Task: estimate the ML-r²SCAN result for BaAgYGe2 (I-4m2).
Answer: enthalpy of formation -0.64 eV per atom

Q: What does ML-r²SCAN give for NH₄ZrSnF₇ (Pmna, #53)?
A: The enthalpy of formation is -2.38 eV per atom.

Task: estimate the ML-r²SCAN result for Sn₆V₆Zn (P6/mmm, #191).
Answer: enthalpy of formation -0.08 eV per atom

Q: What does ML-r²SCAN give for FeAl₈MnLa₂ (I4/mmm, #139)?
A: The enthalpy of formation is -0.33 eV per atom.

Task: estimate the ML-r²SCAN result for Ta₂TiON₄ (Pmma, #51).
Answer: enthalpy of formation -1.68 eV per atom

Task: estimate the ML-r2SCAN+U result for CoSbF₅ (C2/c, #15).
Answer: enthalpy of formation -2.35 eV per atom

Q: What does ML-r2SCAN+rVV10 give for Sn₅Te₄Se (I4/mmm, #139)?
A: The enthalpy of formation is -0.30 eV per atom.

Q: What does ML-r2SCAN+U give for Os₂SnMn₂LaO₁₂ (Pc, #7)?
A: The enthalpy of formation is -1.95 eV per atom.